# ML estimates for possibly hypothetical materials (not first-principles results)

crystal & symmetry & system & functional & surface energy [J/m2] \\
\hline
EuAgHg$_2$ intermetallic & Cmcm & (041) face & ML-r2SCAN & 0.68 \\
Sc$_4$NiIr$_3$ intermetallic & I4/mmm & (103) face & ML-PBEsol & 2.01 \\
Hf3Zr3Ir2C8 & P4mm & (110) surface & ML-r2SCAN+rVV10 & 1.96 \\
Ba(IO$_3$)$_2$ (barium iodate) & Pa$\bar{3}$ & (100) face & ML-r2SCAN & 0.33 \\
Ti2VCo3 & P4/mmm & (111) surface & ML-r2SCAN & 2.63 \\
ordered W$_{0.875}$Mo$_{0.125}$Se$_2$ & R3m & (11$\bar{2}$0) face & ML-r2SCAN+rVV10 & 1.78 \\
BaIn$_4$Al$_4$ intermetallic & I4/m & (310) face & ML-r2SCAN & 0.56 \\
lutetium copper niobium oxide (LuCu$_6$Nb$_7$O$_{22}$) & P2/c & (010) face & ML-r2SCAN+U & 0.83 \\